# Learned estimates of DFT results for materials that may not exist (not calculations)

When a (0 0 1)-oriented tetragonal YHfSn surface (P4/nmm) is calculated with ML-r2SCAN+rVV10, the work function Φ is 3.02 eV.

We ran ML-r²SCAN on La3PtGa3 (Imm2) and found that its bulk modulus B<sub>0</sub> is 62 GPa.

When Rb9PoH3S2 (P4/mbm) is calculated with ML-HSE06, the predicted band gap is 2.72 eV.

When a (0 0 1)-oriented orthorhombic Ti<sub>3</sub>ZnV surface (Cmcm) is calculated with ML-r²SCAN, the surface energy per unit area is 1.99 J/m2.

When AuZr4S8 (F-43m) is calculated with ML-r²SCAN, the formation energy per atom is -1.58 eV/atom.

When Pd2ZnSi (Fm-3m) is calculated with ML-r²SCAN, the ħω_p is 7.70 eV.

When orthorhombic ZrSc<sub>5</sub>CuSe<sub>5</sub>S<sub>4</sub> (Cmcm) is calculated with ML-r2SCAN+rVV10, the bulk modulus B<sub>0</sub> is 72 GPa.

When barium-site potassium in rhombohedral Ba<sub>6</sub>SrZr(BO<sub>3</sub>)<sub>6</sub> (R-3) (growth conditions most conducive to defect formation) is calculated with ML-r2SCAN with HSE06 band edges (remark: further charges may be stable), the ΔH<sub>f</sub> (E<sub>F</sub> = E<sub>VBM</sub> + E<sub>g</sub>/2) is -0.47 eV.

When a (1 1 1)-oriented cubic BiCr<sub>3</sub>S<sub>6</sub> surface (Ia-3) is calculated with ML-r²SCAN, the valence band maximum below the vacuum level is 5.22 eV.

When trigonal Ta<sub>6</sub>Ge<sub>2</sub>O<sub>9</sub>N<sub>2</sub> (P-3m1) is calculated with ML-GGA-PBEsol, the predicted band gap is 0.00 eV.

When a-Si<sub>0.83</sub>Y<sub>0.17</sub>O<sub>1.92</sub> is calculated with ML-r²SCAN (remark: a learned potential made the glass), the energy of formation (E<sub>form</sub>) is -3.05 eV/atom.

When a Mo<sub>3</sub>Cu gate on a-Al<sub>2</sub>O<sub>3</sub> is calculated with ML-r²SCAN (remark: a learned potential made the glass), the unrelaxed work of separation is 1.78 J/m2.

We ran an ML model of the study of adsorption in HSE06+D4 (starting from r2SCAN's structures) on a (11-22)-oriented hexagonal ScTi<sub>2</sub>Zn<sub>6</sub> surface (P6/mmm) and found that its S adsorption energy (HSE06+D4) is -2.92 eV.

When the (110) surface of ClTc2Sb (Fm-3m) is calculated with ML-r²SCAN, the work function Φ is 4.53 eV.

We ran ML-r²SCAN on tetragonal TiPt<sub>12</sub>Ga<sub>3</sub> (P4/mmm) and found that its ħω_p is 3.31 eV.

We ran ML-r²SCAN on orthorhombic Mg<sub>2</sub>ZrIn<sub>3</sub> (Cmcm) and found that its ħω_p is 3.79 eV.

We ran ML-r²SCAN on a (1 1 -3)-oriented triclinic KTiCd<sub>5</sub> surface (P-1) and found that its work function Φ is 3.28 eV.

We ran ML-r2SCAN+rVV10 with HSE06 band edges on Fm-3m Au(110) on Fd-3m ZnGa2O4(110) (remark: this method failed a lab check) and found that its electron Schottky barrier is 1.17 eV.

When orthorhombic Ca<sub>3</sub>Ti<sub>2</sub>O<sub>7</sub> (Cmcm) is calculated with ML-r²SCAN, the κ<sub>L</sub> (avg., isotopically pure, 300 K, r2SCAN-BTE) is 3.6 W/m·K.

When a (0 2 1)-oriented orthorhombic Mg<sub>3</sub>ZnGa<sub>2</sub> surface (Ibam) is calculated with ML-r²SCAN, the work function Φ is 3.81 eV.

We ran ML-r2SCAN+rVV10 with HSE06 band edges on ScF<sub>3</sub>(110) on CaF<sub>2</sub>(110), coincidence cell 2 and found that its barrier height for holes going from ScF<sub>3</sub> to CaF<sub>2</sub> is -0.12 eV.

We ran ML-r2SCAN with HSE06 band edges on the magnesium vacancy in monoclinic barium magnesium carbonate (BaMg(CO<sub>3</sub>)<sub>2</sub>) (P2<sub>1</sub>/m) (growth conditions most conducive to defect formation) (remark: further charges may be stable) and found that its ΔH<sub>f</sub> (E<sub>F</sub> = E<sub>VBM</sub> + E<sub>g</sub>/2) is -0.64 eV.

We ran ML-r²SCAN on rhombohedral Cu<sub>3</sub>Ge<sub>11</sub>Pt<sub>2</sub>Rh<sub>4</sub> (R-3m) and found that its bulk modulus B<sub>0</sub> is 136 GPa.

We ran ML-HSE06+SOC on the In<sub>0.0625</sub>Al<sub>0.9375</sub>As<sub>0.25</sub>Sb<sub>0.75</sub>/In<sub>0.1875</sub>Ga<sub>0.8125</sub>As<sub>0.25</sub>Sb<sub>0.75</sub> heterojunction on a (110) InP substrate (remark: this method failed a lab check) and found that its barrier height for holes going from In<sub>0.0625</sub>Al<sub>0.9375</sub>As<sub>0.25</sub>Sb<sub>0.75</sub> to In<sub>0.1875</sub>Ga<sub>0.8125</sub>As<sub>0.25</sub>Sb<sub>0.75</sub> is -0.46 eV.

When triclinic K<sub>2</sub>BaYSe<sub>3</sub>Br (P-1) is calculated with ML-r²SCAN, the predicted band gap is 2.74 eV.

When a (10-11)-oriented rhombohedral Mg<sub>6</sub>InSb<sub>4</sub>I<sub>3</sub> surface (R3) is calculated with ML-r²SCAN, the surface energy per unit area is 0.35 J/m2.

When sulfur-site fluorine in tetragonal CuInSiS<sub>4</sub> (I-4) is calculated with ML-r2SCAN with HSE06 band edges (remark: further charges may be stable), the (0/+) charge transition level above the VBM is 1.73 eV.

When a (2 1 1)-oriented tetragonal Be<sub>2</sub>SeS surface (P-42c) (from the bulk band edges) is calculated with ML-r2SCAN+rVV10, the valence band maximum below the vacuum level is 6.40 eV.

We ran ML-r²SCAN on YRh2B2 (I4/mmm) (remark: without LO-TO splitting) and found that its highest phonon wavenumber at q = 0 (without LO–TO splitting) is 592 1/cm.

When single-layer WSSe (S side down) supported on NiSi<sub>2</sub>(111) is calculated with ML-r2SCAN+rVV10 with HSE06 band edges (remark: this method failed a lab check), the electron Schottky barrier is 0.54 eV.

When Ba0.5Sr0.5Hf0.5Sn0.5O3/CaSnO3 on PrScO3(001) is calculated with an ML model of a dielectric-dependent hybrid+SOC (remark: this method failed a lab check), the barrier height for electrons going from Ba<sub>0.5</sub>Sr<sub>0.5</sub>Hf<sub>0.5</sub>Sn<sub>0.5</sub>O<sub>3</sub> to CaSnO<sub>3</sub> is -2.27 eV.

We ran ML-r²SCAN on the amorphous SiO<sub>2</sub>/HfO<sub>2</sub> interface with 10.9×10¹⁴ cations per cm² (50% Ag, 50% Lu) added as an oxide layer (remark: a learned potential made the glass; this method failed a lab check; the HfO2 is largely crystalline) and found that its threshold-voltage change (ΔV<sub>TH</sub>) is -0.804 V.